Crystal & Space group & Theory & Result \\
\hline
NVO3 & Pm-3m & ML-r2SCAN meta-GGA & DOS(EF) 0.348 per eV per atom \\
AlCr5S8 & F-43m & ML-r2SCAN meta-GGA & F_vib(100 K) 45.8 meV/atom \\